Machine-learning estimates, not calculations

{"compound": "HfZrO4", "space_group": "Pc", "system": "nearest-neighbour pair of one Y atom in place of a host Hf atom and a single P atom replacing Hf, an ordered alloy", "method": "estimated HSE06", "remark": "shallow levels aren't counted", "-2/-4 level, VBM-referenced [eV]": 5.09}
{"compound": "bixbyite Sc2O3", "system": "Ta_Sc-V_Sc complex", "method": "estimated HSE06", "complex binding energy, Ta_Sc(+2) + v_Sc(0) → Ta_Sc–v_Sc(+2) [eV]": 0.58}
{"compound": "wurtzite GaN", "system": "P on N's site next to Ti on Ga's site", "method": "surrogate HSE06", "binding energy (positive if they attract) (P_N(0) + Ti_Ga(+1) → P_N–Ti_Ga(+1)) [eV]": 0.08}
{"compound": "4H-SiC", "system": "beryllium in place of one silicon atom paired with a manganese interstitial", "method": "ML-HSE06", "binding energy (attraction positive) for Be_Si(-1) + Mn_i(+1) → Be_Si–Mn_i(0) [eV]": 3.23}
{"compound": "monoclinic ZrO2", "system": "Co at an interstitial site directly beside the Zn-on-Zr substitution", "method": "ML-predicted HSE06", "remark": "shallow levels aren't counted", "+3/+1 thermodynamic level below the CBM [eV]": 4.56}
{"compound": "hexagonal BN", "system": "Sb at a B site next to a C interstitial", "method": "ML-predicted HSE06", "remark": "shallow levels aren't counted", "location of ε(+2/+1) above the valence band edge [eV]": 1.13}
{"compound": "bulk 2H-WS2", "system": "Al atom occupying a W site paired with Be in place of one W atom", "method": "surrogate HSE06", "binding energy (positive if they attract) (Al_W(-1) + Be_W(-1) → Al_W–Be_W(-2)) [eV]": 0.35}
{"compound": "Ir", "space_group": "Fm-3m", "system": "interstitial F diffusion, fcc", "method": "ML-r2SCAN", "rate-limiting migration barrier [eV]": 1.13}